# Estimates from a network trained on simulations

At the ML-RPBE level, the (2 1 1) facet of CuSe₄V₂ (Fd3̄m) shows a H adsorption energy (RPBE) of 0.1 eV.

At the ML-r2SCAN+rVV10 level, a film of TaNi₃(001) on SiO₂(001) [P4₁2₁2] (remark: this method failed a lab check) shows an ideal work of separation (W_sep) of 2.3 J m⁻².